Approximate values from a learned model (not simulated directly)

Compound	Functional	Remark	Modulus of elasticity [GPa]
a-Hf<sub>0.44</sub>Sc<sub>0.33</sub>La<sub>0.23</sub>O<sub>x</sub>	ML-r²SCAN+rVV10	a learned potential made the glass	123
amorphous Al23S39Te38	ML-r²SCAN+rVV10	a learned potential made the glass	25.5
amorphous copper-silicon (50 at.% Cu and 50 at.% Si)	ML-DFT-r2SCAN	a learned potential made the glass; the modulus is about 15% above a fully relaxed glass's	98
a-SiHfO<sub>x</sub> (Si:Hf = 72:28)	ML-r²SCAN+rVV10	a learned potential made the glass	72
amorphous W–Hf–Pt alloy (72 at.% W, 25 at.% Hf and 3 at.% Pt)	ML-DFT-r2SCAN	a learned potential made the glass; the modulus is about 15% above a fully relaxed glass's	169
a-Ti<sub>0.58</sub>Ba<sub>0.21</sub>La<sub>0.12</sub>Si<sub>0.09</sub>O<sub>x</sub>	ML-r²SCAN+rVV10	a learned potential made the glass	80
amorphous Si77Al23 oxynitride with 58% N	ML-r²SCAN+rVV10	a learned potential made the glass	186
a-Ge<sub>0.37</sub>Sn<sub>0.36</sub>In<sub>0.27</sub>O<sub>x</sub>	ML-r²SCAN+rVV10	a learned potential made the glass	100
a-ScZrTiAlO<sub>x</sub> (Sc:Zr:Ti:Al = 80:13:4:3)	ML-r²SCAN+rVV10	a learned potential made the glass	140
a-Ge–Sb–P (21 at.% Ge, 45 at.% Sb and 34 at.% P)	ML-r²SCAN+rVV10	a learned potential made the glass	41.0
amorphous Hf–B alloy (73 at.% Hf and 27 at.% B)	ML-DFT-r2SCAN	a learned potential made the glass; the modulus is about 15% above a fully relaxed glass's	128
amorphous Co–Mo–B alloy (74 at.% Co, 4 at.% Mo and 22 at.% B)	ML-DFT-r2SCAN	a learned potential made the glass; the modulus is about 15% above a fully relaxed glass's	186